Estimates for ideal, clean interfaces

Within ML-predicted r2SCAN+rVV10, beryllium(0001) bonded to corundum-type gallium oxide (0001) (remark: this method failed a lab check: a work of adhesion's change between two substrates) is found to have a work of separation of 1.61 J/m².
Within ML-predicted r2SCAN+rVV10, pentatungsten trisilicide (110) [I4/mcm] with a platinum(110) [Fm$\bar{3}$m] overlayer is found to have a work of separation of 4.97 J/m².
Within ML-predicted r2SCAN+rVV10, SrAs(10$\bar{1}$0) [P$\bar{6}$2m] with a barium carbonate (001) [Pnma] overlayer is found to have a work of separation of 0.79 J/m².
Within ML-predicted r2SCAN+rVV10, tantalum hemicarbide (0001) [P$\bar{3}$m1] with a PtSn$_{2}$(110) [Fm$\bar{3}$m] overlayer is found to have a work of separation of 3.08 J/m².
P4/mbm Ta3B2(100) on Pm-3m HfRu(100) was studied in ML-predicted r2SCAN+rVV10, where its work of separation equals 6.27 J/m².
aluminum nitride (0001)A [P6$_{3}$mc] with a trimolybdenum silicide (111) [Pm$\bar{3}$n] overlayer was studied in ML-predicted r2SCAN+rVV10 (remark: this method failed a lab check: work of separation), where its work of separation equals 3.4 J/m².
molybdenum disilicide (001) [I4/mmm] with a nickel germanide (101) [Pnma] overlayer was studied in ML-predicted r2SCAN+rVV10, where its work of separation equals 3.13 J/m².
Within ML-predicted r2SCAN+rVV10, Lu$_{2}$WO$_{6}$(100) [P2/c] with a tantalum nitride (10$\bar{1}$0) [P$\bar{6}$2m] overlayer (remark: this method failed a lab check: work of separation) is found to have a work of separation of 2.59 J/m².
Fm-3m Co2MnSi(110) on Pm-3m RbCaF3(110) was studied in ML-predicted r2SCAN+rVV10 (remark: this method failed a lab check: work of separation), where its work of separation equals 0.61 J/m².
Within ML-predicted r2SCAN+rVV10, Ca$_{3}$Ti$_{2}$O$_{7}$(100) [Cmc2$_{1}$] with a TiIr$_{3}$(100) [Pm$\bar{3}$m] overlayer (remark: this method failed a lab check: work of separation) is found to have a work of separation of 2.28 J/m².
Pm-3m CuAu3(111) on R-3m MgB9N(0001) was studied in ML-predicted r2SCAN+rVV10 (remark: this method failed a lab check: work of separation), where its work of separation equals 2.54 J/m².
gallium nitride (110) [F$\bar{4}$3m] with a hafnium disilicide (010) [Cmcm] overlayer was studied in ML-predicted r2SCAN+rVV10 (remark: this method failed a lab check: work of separation), where its work of separation equals 2.35 J/m².
CuZn(110) on YOF(0001) (rhombohedral oxyfluoride structure) was studied in ML-predicted r2SCAN+rVV10 (remark: this method failed a lab check: a work of adhesion's change between two substrates), where its work of separation equals 0.38 J/m².
silver gallium telluride (110) [I$\bar{4}$2d] with a LaCu$_{2}$(10$\bar{1}$0) [P6/mmm] overlayer was studied in ML-predicted r2SCAN+rVV10 (remark: this method failed a lab check: work of separation), where its work of separation equals 1.63 J/m².
GaO$_{2}$H(100) [Pnma] with a Ru$_{7}$B$_{3}$(10$\bar{1}$0) [P6$_{3}$mc] overlayer was studied in ML-predicted r2SCAN+rVV10 (remark: this method failed a lab check: work of separation), where its work of separation equals 1.27 J/m².
Within ML-predicted r2SCAN+rVV10, Zn$_{2}$PN$_{3}$(100) [Cmc2$_{1}$] with an iridium monosilicide (011) [Pnma] overlayer (remark: this method failed a lab check: work of separation) is found to have a work of separation of 2 J/m².
zirconium monotelluride (10$\bar{1}$1) [P$\bar{6}$m2] with a silver(111) [Fm$\bar{3}$m] overlayer was studied in ML-predicted r2SCAN+rVV10, where its work of separation equals 1.81 J/m².
strontium indate (001) [Pnma] with a titanium aluminide (101) [P4/mmm] overlayer was studied in ML-predicted r2SCAN+rVV10 (remark: this method failed a lab check: work of separation), where its work of separation equals 2.42 J/m².
Within ML-predicted r2SCAN+rVV10, lanthanum(001) bonded to vanadium carbide (001) (remark: this method has passed no lab check, and failed one on pairs that react) is found to have a work of separation of 2.34 J/m².
zirconium monosulfide (001) [P4/nmm] with a diiridium phosphide (100) [Fm$\bar{3}$m] overlayer was studied in ML-predicted r2SCAN+rVV10, where its work of separation equals 2.76 J/m².
Within ML-predicted r2SCAN+rVV10, Fd-3m Bi2Ru2O7(100) on I4/mmm CaO2(001) (remark: this method failed a lab check: work of separation) is found to have a work of separation of 1.36 J/m².
Pm-3m MgAu(100) on P42/mnm RuO2(100) was studied in ML-predicted r2SCAN+rVV10, where its work of separation equals 2.83 J/m².
Within ML-predicted r2SCAN+rVV10, potassium aurate (010) [Pmmm] with a zinc telluride (110) [F$\bar{4}$3m] overlayer is found to have a work of separation of 0.27 J/m².
LiGa(100) [Fd$\bar{3}$m] with a FeAl$_{6}$(111) [Cmcm] overlayer was studied in ML-predicted r2SCAN+rVV10, where its work of separation equals 1.6 J/m².
magnesium tantalate (101) [P4$_{2}$/mnm] with a MgAg(110) [Pm$\bar{3}$m] overlayer was studied in ML-predicted r2SCAN+rVV10 (remark: this method failed a lab check: work of separation), where its work of separation equals 0.93 J/m².
potassium magnesium hydride (110) [Pm$\bar{3}$m] with a SmSI(0001) [R$\bar{3}$m] overlayer was studied in ML-predicted r2SCAN+rVV10, where its work of separation equals 0.22 J/m².
nickel(111) [Fm$\bar{3}$m] with a holmium monotelluride (100) [Fm$\bar{3}$m] overlayer was studied in ML-predicted r2SCAN+rVV10, where its work of separation equals 2.31 J/m².
Within ML-predicted r2SCAN+rVV10, RuAl$_{2}$(111) [Fddd] with a ScPtSb(110) [F$\bar{4}$3m] overlayer is found to have a work of separation of 2.06 J/m².
Ta$_{5}$N$_{6}$(10$\bar{1}$0) [P6$_{3}$/mcm] with an YAg(110) [Pm$\bar{3}$m] overlayer was studied in ML-predicted r2SCAN+rVV10, where its work of separation equals 3.3 J/m².
Within ML-predicted r2SCAN+rVV10, pentamolybdenum trisilicide (110) [I4/mcm] with a sodium(110) [Im$\bar{3}$m] overlayer is found to have a work of separation of 1.55 J/m².
ZrGeTe$_{4}$(010) [Cmc2$_{1}$] with a SiC$_{2}$N$_{4}$(110) [Pn$\bar{3}$m] overlayer was studied in ML-predicted r2SCAN+rVV10, where its work of separation equals 0.12 J/m².
Within ML-predicted r2SCAN+rVV10, calcium cyanamide (01$\bar{1}$2) [R$\bar{3}$m] with a Ge$_{4}$As$_{2}$Te$_{7}$(0001) [R$\bar{3}$m] overlayer is found to have a work of separation of 0.35 J/m².